Hf2CO2 [C2/m, #12] by ML-r2SCAN+rVV10 => estimated band gap 0.51 eV
AgCd2AlS4 [I-42m, #121], substitutional Ni impurity at the Al site by ML-HSE (remark: further charges may be stable) => transition level above valence band (0/-1) 0.85 eV